Task: estimate the ML-r2SCAN+rVV10 result for Ce2PdAs2 (space group C2/m, monoclinic).
Answer: interband contribution to ε$_{2}$ at 1 eV 11.5

Task: estimate the ML-r2SCAN result for cubic Al$_{3}$MnGe (space group F$\bar{4}$3m, #216).
Answer: interband contribution to ε$_{2}$ at 1 eV 33.6

Task: estimate the ML-r2SCAN result for monoclinic GaAuSr$_{4}$ (space group C2/c, #15).
Answer: interband contribution to ε$_{2}$ at 1 eV 27.7

Q: What does ML-r2SCAN+rVV10 give for Ag2ZnSnTe3S (space group Cm)?
A: The interband contribution to ε$_{2}$ at 1 eV is 4.13.

Q: What does ML-r2SCAN give for monoclinic Ta$_{4}$InC$_{2}$Bi (space group C2/m, #12)?
A: The interband contribution to ε$_{2}$ at 1 eV is 37.4.

Q: What does ML-r2SCAN give for rhombohedral Nb$_{2}$Al$_{4}$PdLa (space group R$\bar{3}$m, #166)?
A: The interband contribution to ε$_{2}$ at 1 eV is 35.5.

Q: What does ML-r2SCAN give for Ga2Ge (space group P4/nmm)?
A: The interband contribution to ε$_{2}$ at 1 eV is 63.

Task: estimate the ML-r2SCAN result for Mo2PdIn4 (space group I4/mmm).
Answer: interband contribution to ε$_{2}$ at 1 eV 22.9

Q: What does ML-r2SCAN give for cubic TbU$_{4}$Ge$_{6}$B$_{2}$Ir$_{10}$ (space group I$\bar{4}$3m, #217)?
A: The interband contribution to ε$_{2}$ at 1 eV is 24.4.

Q: What does ML-r2SCAN give for tetragonal Zn$_{4}$RuHf$_{2}$ (space group P4/nmm, #129)?
A: The interband contribution to ε$_{2}$ at 1 eV is 28.8.

Task: estimate the ML-r2SCAN+rVV10 result for monoclinic InZnRaSb$_{2}$ (space group C2/m, #12).
Answer: interband contribution to ε$_{2}$ at 1 eV 7.9

Q: What does ML-r2SCAN give for orthorhombic Ga$_{4}$Au$_{4}$Ni$_{3}$ (space group Immm, #71)?
A: The interband contribution to ε$_{2}$ at 1 eV is 37.1.

Task: estimate the ML-r2SCAN result for tetragonal CaY$_{7}$Co$_{8}$P$_{8}$Rh$_{16}$ (space group P4/nmm, #129).
Answer: interband contribution to ε$_{2}$ at 1 eV 33.0

Q: What does ML-r2SCAN give for V2AuN (space group R-3m)?
A: The interband contribution to ε$_{2}$ at 1 eV is 41.4.

Task: estimate the ML-r2SCAN result for orthorhombic Ir$_{2}$Ta$_{2}$Sc (space group Cmmm, #65).
Answer: interband contribution to ε$_{2}$ at 1 eV 30.3

Q: What does ML-r2SCAN give for tetragonal Ni$_{3}$FeTi$_{8}$ (space group P4/mmm, #123)?
A: The interband contribution to ε$_{2}$ at 1 eV is 35.0.